ML-PBEsol gives W4Ti3Si8 (space group P4/mmm) a shear modulus G of 143 GPa.
ML-r²SCAN+rVV10 gives Fr6I3ClF2 (space group P4/nmm) a m_e* of 0.34 m_e.
ML-r²SCAN predicts that SiAlLaOxNy glass (Si:Al:La = 69:25:6, O:N = 80:20) (remark: a learned potential made the glass) has a formation energy per atom (ΔE_f) of -2.58 eV/atom.
ML-r²SCAN+rVV10 gives CrCs6I2N12O15 (space group P-1) a predicted VBM–CBM gap of 1.37 eV.
ML-r²SCAN with HSE06 band edges predicts that a substitutional Zr impurity at the Y site (Zr(Y)) in yttrium phosphate (space group R3) (at the allowed chemical potentials that minimize its formation energy) (remark: further charges may be stable) has a defect formation energy E^f for a mid-gap Fermi level of 0.39 eV.
ML-r²SCAN+rVV10 with HSE06 band edges predicts that monolayer MoSSe (Se side down) on Al(110) (remark: this method failed a lab check) has an n-type Schottky barrier of 0.59 eV.
ML-r²SCAN predicts that the (0001) Mg4NaP3 surface (space group R-3m) has a surface energy per unit area of 0.51 J/m2.
ML-r²SCAN+rVV10 predicts that amorphous Se74Ga15Mg11 oxide (remark: a learned potential made the glass) has an elastic modulus of 42.2 GPa.
ML-r²SCAN predicts that Ir3Ag on amorphous HfSiO4 (remark: a learned potential made the glass; this method failed a lab check) has an eWF of 4.53 eV.
ML-RPBE predicts that the (201) surface of PdSbP (space group P213) has an adsorption energy of atomic nitrogen at the GGA-RPBE level of 0.97 eV.
ML-r²SCAN with hybrid band edges predicts that Si0.7Sc0.3O1.85 on an InGaAs2 substrate (remark: a learned potential made the glass; this method failed a lab check) has a conduction-band offset ΔE_c (barrier for electrons) of 4.13 eV.
ML-r²SCAN with HSE06 band edges predicts that the interface between VIr and InAlAs2 (110) (remark: this method failed a lab check) has an n-type Schottky barrier of 0.47 eV.
ML-r²SCAN gives the (1 0 2) V4HfN5 surface (space group Pnma) a work function Φ of 3.54 eV.
ML-r²SCAN predicts that Sn0.71Te0.29O2 glass (remark: a learned potential made the glass) has a dielectric constant κ (static) of 15.4.
ML-r²SCAN predicts that the (Eu_Th + Th_Eu) defect complex in Th3Eu5S12 (space group P-62m) (charge: 0) has a total energy change on exchanging the positions of two nearby atoms of 0.77 eV.
ML-r²SCAN gives AlHg2AgS4 (space group I-4) a r2SCAN electronic dielectric constant of 7.15.
ML-r²SCAN+rVV10 gives the (10-12) silicon nitride surface (space group P31c) a surface energy per unit area of 3.09 J/m2.
ML-DD-RSH-CAM with spin-orbit coupling gives ordered Si1.5Sn0.5S3 (space group Pm) a predicted VBM–CBM gap of 2.98 eV.
an ML model of the study of adsorption in HSE06+D4 (starting from r²SCAN+rVV10's structures) predicts that the (20-21) surface of Mn2GaSi2 (space group P-62m) has a C adsorption energy (HSE06+D4) of 2.56 eV.
ML-r²SCAN predicts that Y2In on c-BN(001) has an interfacial energy per unit area (γ_int) of 2.11 J/m2.
ML-r²SCAN predicts that Ti0.48Si0.33Al0.19O1.905 glass (remark: a learned potential made the glass) has a predicted gap with tail states of 2.98 eV.
ML-PBEsol+SOC gives Ga4Fe3Sc2 (space group Fmmm) a bulk resistivity at room temperature of 43.2 micro-ohm cm.
ML-r²SCAN predicts that NaMgB4Mo8C2 (space group P6/mmm) has a predicted VBM–CBM gap of 0.00 eV.
ML-r²SCAN+rVV10 predicts that amorphous Si82Y14B4 oxide (remark: a learned potential made the glass) has an elastic modulus of 66 GPa.
ML-r²SCAN+rVV10 gives NiAl (110) in contact with TiAl-terminated Ti3AlC (001) (remark: this method failed a lab check) an interfacial work of separation of 2.93 J/m2.
ML-r²SCAN with HSE06 band edges predicts that Mn on Hf's site in SrHf2O5 (space group C2/m) (remark: further charges may be stable) has a (0/+1) defect level above the top of the valence band of 0.95 eV.
ML-r²SCAN gives the (1 0 -2) NbZr3Se2 surface (space group P21/m) an E_ads of CO (r2SCAN) of -2.99 eV.
ML-r²SCAN predicts that the (100) surface of Mo (space group Pm-3n) has a work function Φ of 4.36 eV.
ML-r²SCAN+rVV10 with HSE06 band edges gives Cu2ZnGeS4 (110)/Cu2O (110) a valence band discontinuity ΔE_v (positive if higher in Cu2ZnGeS4) of -0.31 eV.
ML-r²SCAN+rVV10 predicts that a neutral missing Cd atom (v(Cd)) in CdHg2BaTe4 (space group I-42m) (Cd-rich) has a defect formation enthalpy ΔH_f of 2.03 eV.
ML-r²SCAN+rVV10 with HSE06 band edges gives monolayer MoS2 on Pt(100) (remark: this method failed a lab check) an n-type Schottky barrier of 0.91 eV.
ML-r²SCAN predicts that the interface between Sc5Si3 and β-Ga2O3 (100) has an interfacial energy per unit area (γ_int) of -3.91 J/m2.